Machine-learning estimates, not calculations

Calculations on Nb(110) on MoO3(100) (molybdite structure) with ML-estimated r2SCAN+rVV10 (remark: this method failed a lab check: a work of adhesion's change between two substrates) yield a work of separation of 3.6 J/m².
Calculations on Fm-3m HgF2(100) on I-42m Cu2CdSnS4(001) with ML-estimated r2SCAN+rVV10 yield a work of separation of 0.7 J/m².
With ML-estimated r2SCAN+rVV10, we obtain for the Nb3B2(100) (P4/mbm)/BiOI(001) (P4/nmm) interface (remark: this method failed a lab check: work of separation) a work of separation of 1 J/m².
Calculations on Pnma NiGe(001) on P63/m Nb3Se4(10-10) with ML-estimated r2SCAN+rVV10 yield a work of separation of 1.5 J/m².
With ML-estimated r2SCAN+rVV10, we obtain for the Co(111) (Fm-3m)/Fe(100) (Im-3m) interface a work of separation of 4.7 J/m².
Calculations on the Ti2O(0001) (P-3m1)/Ti6Ge5(010) (Ibam) interface with ML-estimated r2SCAN+rVV10 yield a work of separation of 4.3 J/m².
With ML-estimated r2SCAN+rVV10, we obtain for the TiIr3(110) (Pm-3m)/Cu3Au(110) (Pm-3m) interface a work of separation of 5 J/m².
Calculations on Ca(001)/Al-terminated 211 MAX-structured Nb2AlC(0001) with ML-estimated r2SCAN+rVV10 (remark: this method has passed no lab check, and failed one on pairs that react) yield a work of separation of 1.8 J/m².
Calculations on the Cd(0001) (P63/mmc)/WS2(0001) (P63/mmc) interface with ML-estimated r2SCAN+rVV10 (remark: this method failed a lab check: work of separation) yield a work of separation of 0.4 J/m².
With ML-estimated r2SCAN+rVV10, we obtain for the AlF3(11-20) (R-3c)/BaTiO3(010) (Amm2) interface a work of separation of 1.4 J/m².
With ML-estimated r2SCAN+rVV10, we obtain for the NbSe2(0001) (P63/mmc)/MgO(100) (Fm-3m) interface (remark: this method failed a lab check: work of separation) a work of separation of 0.6 J/m².
With ML-estimated r2SCAN+rVV10, we obtain for Mo(110) on Cu2O(111) (cuprite structure) (remark: this method failed a lab check: a work of adhesion's change between two substrates) a work of separation of 3 J/m².
With ML-estimated r2SCAN+rVV10, we obtain for the FeAl6(001) (Cmcm)/CdAs2O6(10-11) (P-31m) interface (remark: this method failed a lab check: work of separation) a work of separation of 3.1 J/m².
With ML-estimated r2SCAN+rVV10, we obtain for the Sb(0001) (R-3m)/Fe3C(010) (Pnma) interface a work of separation of 2.2 J/m².
Calculations on Cd(0001)/tugarinovite-structured WO2(111) with ML-estimated r2SCAN+rVV10 (remark: this method has passed no lab check, and failed one on pairs that react) yield a work of separation of 1 J/m².
Calculations on Al(001)/fluorite-structured NiSi2(111) with ML-estimated r2SCAN+rVV10 (remark: this method has passed no lab check, and failed one on pairs that react) yield a work of separation of 1.9 J/m².